Surrogate-model predictions

[estimated r2SCAN+rVV10] YZn(110) on a HgIn(01-12) substrate: separation work = 2.02 J/m^2
[estimated r2SCAN+rVV10] ScAuSn(110) on a Bi2In4S9(001) substrate: separation work = 1.54 J/m^2
[estimated r2SCAN+rVV10] R-3c LaCuO3(10-14) on I4/mmm Hf3Te2(001): separation work = 1.37 J/m^2
[estimated r2SCAN+rVV10] Y5Si3(0001) on an YZn(111) substrate: separation work = 2.52 J/m^2
[estimated r2SCAN+rVV10] Ru4Si3(001) on a Pd3Sn(100) substrate: separation work = 3.7 J/m^2
[estimated r2SCAN+rVV10] magnesium tungstate (110) on a barium magnesium fluoride (010) substrate: separation work = 0.7 J/m^2
[estimated r2SCAN+rVV10] NdZn(110) on a Ti6O(0001) substrate: separation work = 2.97 J/m^2
[estimated r2SCAN+rVV10] Ce(001) on Nb2O5(111) (B-type pentoxide structure) (remark: this method failed a lab check: a work of adhesion's change between two substrates): ideal work of separation (W_sep) = 2.64 J/m^2
[estimated r2SCAN+rVV10] niobium diselenide (0001) on a cesium oxide (10-14) substrate (remark: this method failed a lab check: work of separation): separation work = 0.64 J/m^2
[estimated r2SCAN+rVV10] Pm-3m MgAu(110) on P63/mmc Er(0001): separation work = 2.43 J/m^2
[estimated r2SCAN+rVV10] iridium(111) on a boron arsenide (111)B substrate (remark: this method failed a lab check: work of separation): separation work = 3.32 J/m^2
[estimated r2SCAN+rVV10] sodium(110) on a copper monotelluride (001) substrate: separation work = 0.96 J/m^2